# ML estimates for possibly hypothetical materials

Calculations on SrCu2SiSe4 (I222) with ML-r²SCAN+rVV10 and r²SCAN yield a C13 of 33 GPa. With ML-r2SCAN meta-GGA, we obtain for YCu₉Ag₂ (R-3m) a C12 of 98 GPa. Calculations on Sr₂Rh₅SbB₂ (P4/mbm) with ML-r2SCAN meta-GGA yield an interband ε_2 at 1.25 eV of 20.5. Calculations on KCdIrBr₆ (P312) with ML-HSE06 hybrid DFT yield a predicted E_g^dir (with SOC) of 3.19 eV. Calculations on MgAg₂Ge₂ (I-43m) with ML-r2SCAN meta-GGA yield a Θ_D of 187 K. Calculations on Sr3Ga7Ag5Pd3Au2 (P-4m2) with ML-r2SCAN meta-GGA yield an interband ε_2 at 0.75 eV of 54. Calculations on C₁₄H₁₆N₂O₈S (P-1) with ML-r²SCAN+rVV10 shifted to the HSE06 gap yield a long-wavelength refractive index of 1.76. Calculations on CaAgF₄ (I4/mcm) (evaluated at temperature T = 300 K) with ML-r2SCAN meta-GGA yield a median phonon group velocity (heat-carrying modes) of 2.53 km s⁻¹. With ML-HSE06 hybrid DFT, we obtain for Zr3GaSn3BiO12 (P21/m) a refractive index of 2.28. Calculations on GaCr₂O₆ (Cm) with ML-r²SCAN+U yield an energy separation to the next conduction band of the same spin of 0.14 eV. Calculations on MnNi₂Pt₉ (P4/mmm) with ML-r2SCAN meta-GGA yield a density of states at the Fermi energy of 1.12 per eV per atom. With ML-r2SCAN meta-GGA, we obtain for Yb₂Au₃Si (R-3m) a T_lum (film thickness 10 nm) of 28.6 %. With ML-r²SCAN+U, we obtain for TlSnVO₆ (P4₂nm) (evaluated at temperature T = 300 K) a κ_lat (grain size 100 nm) of 3.21 W/m-K. Calculations on ScNbSb (Pnma) with ML-r2SCAN meta-GGA yield a minimum unscreened plasma energy over polarizations of 2.19 eV. Calculations on SrNbF₇ (P2₁/m) with ML-r2SCAN meta-GGA yield a frequency ω of the strongest infrared-active mode of 544 cm-1. With ML-r²SCAN+SOC, we obtain for LiLaMo2O8 (I-4m2) a r2SCAN band gap with spin-orbit coupling of 4.06 eV.